Estimates, from a fitted model

ML-estimated average volume per atom [Å³ per atom]:
LiSO3 12.43
B5O12Sm3 10.43
WNd2S6 (P2/c) 21.6
CsB3S2NH2 18.43
Al2Dy3S2H5O14 10.16
KRbSnF6 16.94
Cd2MgBaS4 24.9
InH2PbO4 11.25
Li2H3CO4F 9.41
AuK3O3 19.87
Ag2TmSi2 18.01
InAl4SbO9 12.03
CaP4Rh6 14.12
Sn3Nb5 19.17
NdAg2F5 14.70
CoSc2S6 (Pbam) 18.84
Pr1.75Al0.25SeO2 (P-3m1) 18.63
Na2P3Rh3O12 11.77
NiAgRbSe2 24.2
Gd3In3SiAu9 20.1
CuRb2KF6 16.76
AgK5Si2S7 26.4
Bi2SrCa2S4F4 20.1
Pt17Yb2 15.74
RbCu0.8Ag0.2Te 31.4
TlSi6Bi9S24I4 26.0
Ag3Cu4Mn 14.38
Tl7RbTe11 34.6
AgIn2Te 25.9
PdP4 17.43
Tm6TiO12 13.10
CaEr2Si4O12 12.65